{"formula": "Mg5BaSi2", "sg": "Immm", "case": "point defect V(Si)[0], Si-rich", "xc": "ML-r²SCAN", "defect formation energy [eV]": 1.93}
{"formula": "TcFe2Mn2LiGe2", "sg": "Imm2", "xc": "ML-r²SCAN", "energy of formation [eV per atom]": -0.10}
{"formula": "Y3CAs", "sg": "Cmcm", "xc": "ML-r²SCAN", "plasma frequency [eV]": 2.19}
{"formula": "non-crystalline Zr78C7H15 (ρ = 1.978 g/cm³)", "xc": "ML-r2SCAN+rVV10", "remark": "a learned potential made the glass", "formation energy [eV/atom]": -0.12}
{"formula": "VU6As6O29", "sg": "Cmce", "xc": "ML-r2SCAN+U and HSE06", "static permittivity": 11.4}
{"formula": "amorphous Hf0.7Ta0.3Te1.56P0.39/GaN", "xc": "ML-r2SCAN with hybrid band edges", "remark": "a learned potential made the glass; this method failed a lab check", "electron barrier [eV]": 0.87}
{"formula": "cubic MgAl2O4(111)/orthorhombic PbO(100) interface", "xc": "ML-r2SCAN+rVV10", "remark": "this method failed a lab check", "work of separation [J/m²]": 1.23}
{"formula": "Ga3PtBa(100) slab", "sg": "I4mm", "xc": "ML-RPBE", "adsorption energy of CH3 by RPBE [eV]": 0.89}
{"formula": "CoCeRbS3", "sg": "Pmmm", "xc": "ML-r²SCAN", "bulk modulus [GPa]": 36.1}
{"formula": "Ru5Ti15Hf4O24", "sg": "I4/mmm", "xc": "ML-GGA-PBEsol", "resistivity at 300 K [μΩ cm]": 70}
{"formula": "spinel Cr2ZnSe4", "case": "point defect Mn(Cr)", "xc": "ML-HSE", "remark": "further charges may be stable", "transition level above valence band (0/-1) [eV]": 0.75}
{"formula": "amorphous Ni51Zr13Hf36", "xc": "ML-r²SCAN", "remark": "a learned potential made the glass; the modulus is about 15% above a fully relaxed glass's", "Young's modulus [GPa]": 97}
{"formula": "Li2TeS3", "sg": "Cc", "case": "Li on Te's site, in the growth that favours it most", "xc": "ML-r2SCAN with HSE06 band edges", "remark": "further charges may be stable", "formation energy with Fermi level in mid gap [eV]": 1.35}
{"formula": "Y4GaSnO", "sg": "Cmcm", "xc": "ML-r²SCAN", "shear modulus [GPa]": 39.9}
{"formula": "Al3O3N", "sg": "R-3m", "case": "point defect Fe(N), in the growth that favours it most", "xc": "ML-r2SCAN with HSE06 band edges", "remark": "further charges may be stable", "formation energy with Fermi level in mid gap [eV]": 4.66}
{"formula": "non-crystalline Si0.67La0.26Al0.07O0.898N0.624", "xc": "ML-r2SCAN+rVV10", "remark": "a learned potential made the glass", "formation energy [eV/atom]": -2.40}
{"formula": "Mg in Co at 900 K", "xc": "ML-r²SCAN", "free energy of segregation to grain boundaries [eV]": -0.50}
{"formula": "Tb3Ni4Pt4", "sg": "Immm", "case": "(121) surface", "xc": "ML-RPBE", "adsorption energy of H by RPBE [eV]": -0.55}
{"formula": "Al2LiAgSe4", "sg": "I-42m", "case": "Ag_Li + Li_Ag antisite pair, charge: 0", "xc": "ML-r²SCAN", "energy to exchange two nearby atoms [eV]": 0.00}
{"formula": "Na4GeP2O9", "sg": "C2/m", "xc": "ML-r2SCANh", "static permittivity": 7.2}
{"formula": "2L-LaSe3", "xc": "ML-r2SCAN+rVV10", "remark": "this method failed a lab check", "work of separation [J/m²]": 0.343}
{"formula": "ScAl3N4", "sg": "Cm", "xc": "ML-r2SCAN+rVV10", "bulk modulus [GPa]": 190}
{"formula": "IrSiSe", "sg": "P21/c", "xc": "ML-r²SCAN", "static permittivity": 19.5}
{"formula": "amorphous Dy0.6Ga0.4O1.5/monolayer WSe2", "xc": "ML-r2SCAN with hybrid band edges", "remark": "a learned potential made the glass; this method failed a lab check; 4f levels left out", "electron barrier [eV]": 1.66}
{"formula": "ZnCsPO4", "sg": "Pnma", "xc": "ML-r²SCAN", "mean electron mass [electron masses]": 0.47}
{"formula": "Mo3TaB2C2", "sg": "Amm2", "xc": "ML-r²SCAN", "plasma frequency [eV]": 4.44}
{"formula": "β-AlIn0.25Ga0.75O3/β-Al0.5In0.25Ga1.25O3 interface (substrate: β-Al0.75Ga1.25O3(001))", "xc": "an ML model of a dielectric-dependent hybrid with spin–orbit coupling", "remark": "this method failed a lab check", "electron barrier from the first layer into the second [eV]": -0.36}
{"formula": "Hg4Ga2Te6IBr", "sg": "Cm", "xc": "ML-r2SCAN+rVV10", "shear modulus [GPa]": 11.4}
{"formula": "Cu3N4", "sg": "Pm-3n", "xc": "ML-r²SCAN", "plasma frequency [eV]": 3.58}
{"formula": "Mg3Ni4Al", "sg": "I4/mmm", "xc": "ML-r²SCAN", "energy of formation [eV per atom]": -0.28}
{"formula": "tetragonal CaHI(001)/cubic ZnSe(110) heterojunction", "xc": "ML-r2SCAN+rVV10 with HSE06 band edges", "valence offset (film less substrate) [eV]": -0.57}
{"formula": "Rh2Ba2O2Se3", "sg": "P-3m1", "xc": "ML-r2SCAN+rVV10", "hole mass [m_e]": 1.24}